Rough figures, taken from calculations and perturbed at random

## baddeleyite-type hafnia, aluminum-fluorine pair (Al_{Hf}–F_{O})
approximate HSE06 results
remark: the host may rearrange around Al_Hf–F_O(+2); the host may rearrange around Al_Hf(+1)
binding energy E_b (Fermi level at the host's own trapped hole's level, positive if bound): -0.07 eV